To the reader: each result here is what a machine-learned model estimates the named functional would give, not a calculation or measurement. Some random noise has been added.

As for a complex of a single Au atom replacing Si and Pd at an interstitial site at nearest-neighbour separation in SiGe, the binding energy (neutral pair relative to its separate neutral parts, positive if bound) with ML-predicted HSE06 comes out at 1.7 eV.
The predicted defect-pair binding energy for the first-neighbour pair formed by interstitial Fe and one Co atom in an interstitial position in silicon (remark: all defects neutral), using ML-predicted HSE06, is 1.04 eV.
Entry for a pair of adjacent defects in SiGe (F-43m) comprising an interstitial Ta atom and La on the Ge sublattice (remark: all defects neutral): ML-predicted HSE06 defect-defect binding energy = 2.3 eV.
The short answer is that the ML-predicted HSE06 interstitial trapping energy (energy before capture minus energy after, neutral charge states throughout) for germanium containing an interstitial Fe atom attached to the dopant-decorated vacancy Be3V is 1.93 eV.
Result for substitutional Co on the Ge site as a nearest neighbour of the Ni_Si substitutional defect in SiGe, ordered as zinc blende (the real alloy is random), ML-predicted HSE06 level, pair dissociation energy (energy needed to split the neutral pair into isolated neutral defects): about 0.11 eV.
Note on a pair of adjacent defects in SiGe (F-43m) comprising vanadium at an interstitial site and the S-on-Si substitution: binding energy (cost of moving the two defects far apart, all species neutral) with ML-predicted HSE06 is 1.07 eV.
